crystal  space group  case  method  energy required to interchange two atoms on nearby lattice sites [eV]
CaHfIrO10Ti10  Immm, No. 71  Ca and Hf on each other's sites, charge: 0  ML-r²SCAN  0.86